Surrogate-model predictions

At the surrogate HSE06 level, Re occupying one Si site as a nearest neighbour of the Ga_Si substitutional defect in α-quartz SiO2 shows a neutral complex dissociation energy of 4.08 eV.
According to surrogate HSE06, a complex of interstitial Co and S on the P sublattice at nearest-neighbour separation in zinc-blende GaP (F-43m) has a binding energy (positive if they attract) (S_P(+1) + Co_i(+1) → S_P–Co_i(+2)) of -0.43 eV.
According to surrogate HSE06, the first-neighbour pair formed by F on the O sublattice and Mg at a site normally held by Cu in cuprite Cu2O has a binding energy (positive if they attract) (F_O(-1) + Mg_Cu(+1) → F_O–Mg_Cu(0)) of 1.2 eV.
At the ML-estimated HSE06 level, the Li_B-Na_B complex in h-BN (P63/mmc) (remark: shallow levels aren't counted) shows a -3/-4 level, VBM-referenced of 4.26 eV.
According to ML-estimated HSE06, the Te_O-Cu_i complex in α-Al2O3 (R-3c) (remark: shallow levels aren't counted) has a +4/+3 level relative to the VBM of 0.89 eV.
At the ML-estimated HSE06 level, a complex of substitutional C on the As sublattice and substitutional Cu on the B sublattice in zinc-blende BAs (remark: shallow levels aren't counted) shows a charge transition level (-1/-2) below the conduction band minimum of 0.86 eV.
At the ML-HSE06 level, a complex of Nb at a Ca site and O replacing a F atom in fluorite CaF2 (remark: shallow levels aren't counted) shows a +2/+1 charge-state transition energy above the VBM of 4.09 eV.
At the ML-HSE06 level, one Cl atom in place of a host Ge atom next to Si substituting for Ge in Ge-I (remark: shallow levels aren't counted) shows a transition level above valence band (+2/+1) of 0.19 eV.